Calculated results with some random noise added

| Crystal | Space group | Case | Method | Remark | Ε(0/-1) − E_V [eV] |
|---|---|---|---|---|---|
| wurtzite GaN | P63mc | V_Ga defect next to substitutional In on the Ga site | approximate HSE06 | In_Ga–v_Ga can rearrange into a lower defect | 1.65 |